compound & space group & functional & result \\
\hline
Rb$_{2}$K$_{3}$YBr$_{6}$ & C2/m, #12 & ML-HSE06 & predicted smallest direct gap including spin–orbit coupling (SOC) 1.31 eV \\
La$_{5}$Co$_{2}$Sb$_{2}$ & Cmcm, #63 & ML-r²SCAN+rVV10 & N(E$_{F}$) with SOC 0.553 per eV per atom \\
Fe3Ir5 & Cmmm & ML-r2SCAN & real part of the dielectric function at 633 nm -13.5 \\
MnSnCl$_{4}$ & C2/m, #12 & ML-r²SCAN+U+rVV10 & E(VB) − E(VB−1) in the spin channel of the valence-band maximum 0.283 eV \\
Ba$_{6}$Sn$_{2}$Ge & Cm, #8 & ML-r2SCAN & N(E$_{F}$) with SOC 0.0614 per eV per atom \\
MgZrPt4 & F-43m & ML-r2SCAN & Im ε$_{inter}$ at ħω = 3 eV 17.1 \\
TaNb$_{12}$Au$_{3}$ & Pmmm, #47 & ML-r2SCAN & Im ε$_{inter}$ at ħω = 0.5 eV 147 \\
SrAg2SnSe4 & P-1 & ML-r2SCAN & centre of the most intense infrared absorption band 206 cm⁻¹ \\
TiPd7Ag2 & I4/mmm & ML-r2SCAN & square root of the mean-square Fermi velocity 4.11 ×10⁵ m/s \\
Zr$_{2}$In$_{3}$Sn$_{3}$ & Pmmm, #47 & ML-r2SCAN & second-order elastic constant C$_{44}$ 23.1 GPa \\
LaZrTi$_{4}$As$_{4}$ & P4/mbm, #127 & ML-r2SCAN & interband ε$_{2}$ averaged over 800–2500 nm 33.5 \\
Ta$_{3}$Cu$_{2}$C & P4$_{1}$32, #213 & ML-r2SCAN & total magnetic moment per atom 0.001 Bohr magnetons per atom \\
TaWS$_{3}$ & P2$_{1}$/m, #11 & ML-r2SCAN & Im ε$_{inter}$ at ħω = 0.75 eV 12.9 \\
Zn$_{7}$Ni$_{8}$TiO$_{16}$ & R$\bar{3}$m, #166 & ML-r²SCAN+U & maximum plasma frequency 1.64 eV \\
SnRu2Xe5F22 & Fmmm & ML-r2SCAN & E(VB) − E(VB−1) in the spin channel of the valence-band maximum 0.040 eV \\
BaNiS2 & Pnma & ML-r2SCAN & phonon free energy at 1000 K -390 meV atom⁻¹ \\